Estimates for ideal, clean interfaces

YTaO4(010) [P2/c] grown on RbErO2(10-14) [R-3m] / estimated r²SCAN+rVV10 / work of separation 0.99 J/m²
Ba3SnO(100) [Pm-3m] grown on HfRu(110) [Pm-3m] / estimated r²SCAN+rVV10 / work of separation 1.94 J/m²